compound & symmetry & theory & states at Fermi level [per eV per atom] \\
\hline
Sr3La3Ga4Ag14 intermetallic & P4/mmm & ML-r2SCAN meta-GGA & 0.523 \\